Estimates for ideal, clean interfaces

tetragonal ZrH2(101) covered by hexagonal Ti3Se4(11-20) | surrogate r2SCAN+rVV10 | work of separation: 1.05 J/m²
orthorhombic V2C(010) covered by cubic V3Sn(110) | surrogate r2SCAN+rVV10 | work of separation: 6.14 J/m²
Pm-3m ZrRh3(110) on Pm-3m BaNbO3(110) | surrogate r2SCAN+rVV10 | work of separation: 2.66 J/m²
Pmmn Cu3Al(100) on P63/mmc K3Sb(0001) | surrogate r2SCAN+rVV10 (remark: this method failed a lab check: work of separation) | work of separation: 0.68 J/m²
orthorhombic KCuO2(010) covered by rhombohedral Bi(0001) | surrogate r2SCAN+rVV10 (remark: this method failed a lab check: work of separation) | work of separation: 0.18 J/m²
TiN(001) on top of Y-terminated YB2(11−21) (aluminium diboride structure) | surrogate r2SCAN+rVV10 (remark: this method has passed no lab check, and failed one on pairs that react) | work of separation: 1.24 J/m²
R-3m Bi4Se3(0001) on P-3m1 AgScSe2(10-12) | surrogate r2SCAN+rVV10 (remark: this method failed a lab check: work of separation) | work of separation: 0.42 J/m²
orthorhombic BaPdS2(110) covered by fcc Pt(100) | surrogate r2SCAN+rVV10 (remark: this method failed a lab check: work of separation) | work of separation: 1.73 J/m²